Estimated by a model fitted to DFT

ML-HSE06 run on CuAu-type InGaAs2, S-on-As substitution adjacent to O occupying one As site, an ordered alloy (remark: shallow levels aren't counted) finished: ε(+2/0) above the valence band maximum = 0.5 eV
surrogate HSE06 run on m-HfO2, single K interstitial and Ba on the Hf sublattice on neighbouring sites (remark: shallow levels aren't counted) finished: transition level for +1/-1 relative to the VBM = 1.39 eV